Machine-learning estimates, not calculations

Task: estimate the ML-estimated r2SCAN+rVV10 result for hexagonal Ti2AlC(0001) deposited on tetragonal NbPd3(112).
Answer: work of separation W_sep 4.57 J m⁻²